Surrogate-model predictions

{"compound": "Si(110) on a ZrGeTe₄(010) substrate", "method": "estimated r2SCAN+rVV10", "work of separation [J/m2]": 0.8}
{"compound": "In(101) in contact with RhSi(001) (FeSi structure)", "method": "estimated r2SCAN+rVV10", "remark": "this method has passed no lab check, and failed one on pairs that react", "work of separation [J/m2]": 1.7}
{"compound": "P3121 BeF2(10-10) on P63mc AlN(10-10)", "method": "estimated r2SCAN+rVV10", "work of separation [J/m2]": 2.3}
{"compound": "P-421c Pd4S(100) on Pm-3m FeNi3(111)", "method": "estimated r2SCAN+rVV10", "work of separation [J/m2]": 3.5}
{"compound": "Fm-3m SrCl2(111) on P3121 GaAsO4(0001)", "method": "estimated r2SCAN+rVV10", "work of separation [J/m2]": 1}
{"compound": "La(001) in contact with LiYF₄(112) (scheelite structure)", "method": "estimated r2SCAN+rVV10", "remark": "this method failed a lab check: a work of adhesion's change between two substrates", "work of separation [J/m2]": 0.6}
{"compound": "ScB₂(112̄0) on a SrAl₄O₇(100) substrate", "method": "estimated r2SCAN+rVV10", "remark": "this method failed a lab check: work of separation", "work of separation [J/m2]": 1.3}
{"compound": "Fm-3m Pt(100) on Fm-3m LaN(100)", "method": "estimated r2SCAN+rVV10", "remark": "this method failed a lab check: work of separation", "work of separation [J/m2]": 2.7}
{"compound": "Rh(111) on a Co₂B(110) substrate", "method": "estimated r2SCAN+rVV10", "work of separation [J/m2]": 4.8}
{"compound": "Cd(0001) in contact with HfSi(111) (FeB structure)", "method": "estimated r2SCAN+rVV10", "remark": "this method has passed no lab check, and failed one on pairs that react", "work of separation [J/m2]": 1.6}
{"compound": "I-42d CuInS2(110) on F-43m SiGe(110)", "method": "estimated r2SCAN+rVV10", "work of separation [J/m2]": 2}
{"compound": "Ir(001) in contact with B-terminated TaB₂(0001) (aluminium diboride structure)", "method": "estimated r2SCAN+rVV10", "remark": "this method has passed no lab check, and failed one on pairs that react", "work of separation [J/m2]": 4.9}